Machine-learning estimates, not calculations

We ran ML-predicted HSE06 on Co_i–Se_O in monoclinic HfO2 [P2_1/c, #14] and found that its binding energy (positive if they attract) (Fermi level at the conduction band's bottom) is 0.62 eV. We ran estimated HSE06 on Zn_Al–Fe_Al in α-Al2O3 and found that its binding energy (positive if they attract) (Fe_Al(+2) + Zn_Al(0) → Fe_Al–Zn_Al(+2)) is 0.25 eV. When Sb_Ga–Fe_Ga in GaN is calculated with estimated HSE06, the binding energy (positive if they attract) (between neutral defects) is 1.45 eV. We ran estimated HSE06 on Be_i–P_Si in 3C-SiC and found that its binding energy (positive if they attract) (P_Si(+1) + Be_i(+2) → P_Si–Be_i(+3)) is -1.09 eV. We ran ML-estimated HSE06 on Zn on Si's site next to interstitial Be in diamond cubic Si [Fd-3m] and found that its binding energy (positive if they attract) (Zn_Si(-1) + Be_i(+1) → Zn_Si–Be_i(0)) is 2.24 eV. We ran estimated HSE06 on Se_O–C_O in β-Ga2O3 [C2/m, #12] and found that its binding energy (positive if they attract) (between neutral defects) is 0.83 eV. When Ni_i–F_i in zinc-blende Si0.5Ge0.5 (alloy in an ordered configuration) is calculated with ML-estimated HSE06, the binding energy (positive if they attract) (F_i(-1) + Ni_i(0) → F_i–Ni_i(-1)) is 0.26 eV. When Fe_i–B_Mg in MgO is calculated with ML-estimated HSE06, the binding energy (positive if they attract) (B_Mg(0) + Fe_i(0) → B_Mg–Fe_i(0)) is 1.99 eV. When Sb_Al–Al_N in AlN is calculated with estimated HSE06, the binding energy (positive if they attract) (Al_N(+2) + Sb_Al(+2) → Al_N–Sb_Al(+4)) is -0.25 eV. We ran ML-HSE06 on K_In–C_In in c-In2O3 and found that its binding energy (positive if they attract) (C_In(+1) + K_In(-1) → C_In–K_In(0)) is 1.91 eV. When Sc_Zn–I_Se in ZnSe is calculated with surrogate HSE06, the binding energy (positive if they attract) (Fermi level at the valence band's top) is -0.41 eV. We ran ML-estimated HSE06 on Sn_In–P_Zn in InGaZnO4 [P2/m, #10] (alloy in an ordered configuration) and found that its binding energy (positive if they attract) (P_Zn(+3) + Sn_In(+1) → P_Zn–Sn_In(+4)) is -0.87 eV. When Be on Zn's site next to Cl on O's site in wurtzite ZnO [P63mc] is calculated with ML-HSE06, the binding energy (positive if they attract) (Be_Zn(0) + Cl_O(+1) → Be_Zn–Cl_O(+1)) is 0.41 eV. When Si on O's site next to interstitial Cu in hexagonal La2O3 [P-3m1] is calculated with ML-predicted HSE06, the binding energy (positive if they attract) (between neutral defects) is 2.4 eV.